Learned estimates of DFT results for known or invented materials (not calculations):

With ML-r2SCAN meta-GGA, we obtain for the (201) surface of RbAl4Sb3Te2 [P-4m2] a γ_surf of 0.44 J m-2.
With ML-r2SCAN meta-GGA, we obtain for a Zr₂Sc₄Ni₃Ge₇(101) slab [No. 113] a γ_surf of 1.48 J m-2.
Calculations on an Y₆TeSe₂S₃(203̄) slab [No. 12] with ML-DFT (PBEsol) yield a γ_surf of 0.69 J m-2.
Calculations on a ScYO₂(011̄8) slab [No. 166] with ML-r2SCAN meta-GGA yield a γ_surf of 0.98 J m-2.
Calculations on a ZrNiCu₄(311) slab [No. 216] with ML-r2SCAN+rVV10 yield a γ_surf of 2.24 J m-2.
With ML-r2SCAN meta-GGA, we obtain for the (114) surface of Pd2Si [Pnma] a γ_surf of 1.46 J m-2.
Calculations on a BaLaZr₂PO₅(201) slab [No. 129] with ML-r2SCAN meta-GGA yield a γ_surf of 1.09 J m-2.
Calculations on a Hf₂CoZn(210) slab [No. 123] with ML-r2SCAN meta-GGA yield a γ_surf of 2.18 J m-2.
With ML-r2SCAN meta-GGA, we obtain for a Ti₄Mn₃Fe(113) slab [No. 123] a γ_surf of 2.07 J m-2.
Calculations on a Sr₃Mg₈Sc(AsO₄)₈(022̄1) slab [No. 143] with ML-r2SCAN meta-GGA yield a γ_surf of 0.77 J m-2.
With ML-r2SCAN meta-GGA, we obtain for the (100) surface of Tc5P3 [I4/mcm] a γ_surf of 1.86 J m-2.
With ML-r2SCAN+rVV10, we obtain for the (010) surface of K3DyAs2S8 [C2/c] a γ_surf of 0.31 J m-2.
Calculations on a Zr₂PoTePd₂Se₁₀(110) slab [No. 19] with ML-r2SCAN+rVV10 yield a γ_surf of 0.38 J m-2.
With ML-r2SCAN meta-GGA, we obtain for a Mn₁₃Ge₃(111) slab [No. 221] a γ_surf of 1.49 J m-2.
Calculations on a LiGa₂(001) slab [No. 74] with ML-r2SCAN meta-GGA yield a γ_surf of 0.66 J m-2.
With ML-DFT (PBEsol), we obtain for a Mn₇Co₉SiSn₇(010) slab [No. 65] a γ_surf of 1.44 J m-2.